Surrogate-model predictions for materials that may not exist

trirutile ZnSb2O6(100) covered by rhombohedral Ti2O3(11-20)
functional: ML-r²SCAN+rVV10 with HSE06 band edges
remark: this method failed a lab check
electron Schottky barrier: -0.5 eV

orthorhombic YCuS2(100) covered by cubic Ca(110)
functional: ML-r²SCAN+rVV10 with HSE06 band edges
remark: this method failed a lab check
electron Schottky barrier: 0.3 eV

cubic BaZrO3(100) covered by orthorhombic CoGe2(201)
functional: ML-r²SCAN+rVV10 with HSE06 band edges
remark: this method failed a lab check
electron Schottky barrier: 1.7 eV

kesterite-type Cu2ZnGeTe4(001) covered by tetragonal MoO2(100)
functional: ML-r²SCAN+rVV10 with HSE06 band edges
remark: this method failed a lab check
electron Schottky barrier: 0.3 eV

orthorhombic MoO3(100) covered by CsCl-type TiRe(110)
functional: ML-r²SCAN+rVV10 with HSE06 band edges
remark: this method failed a lab check
electron Schottky barrier: 0.2 eV

cubic GeTe(111) covered by α-Ga(001)
functional: ML-r²SCAN+rVV10 with HSE06 band edges
remark: this method failed a lab check
electron Schottky barrier: 0.4 eV

orthorhombic AlGaN2(100) [wurtzite (11-20)] covered by tetragonal TiAlN2(001) [rock salt (100)]
functional: ML-r²SCAN+rVV10 with HSE06 band edges
remark: this method failed a lab check
electron Schottky barrier: 1.5 eV

Fm-3m Au(111) on Fm-3m LiI(100)
functional: ML-r²SCAN+rVV10 with HSE06 band edges
remark: this method failed a lab check
electron Schottky barrier: 3.2 eV